Neural-network predictions (not simulated directly)

Q: What does ML-r2SCAN give for rhombohedral In7Te10 (R32, #155) (at 300 K)?
A: The lattice thermal conductivity κ_l in the absence of isotopic disorder is 0.65 W/(m·K).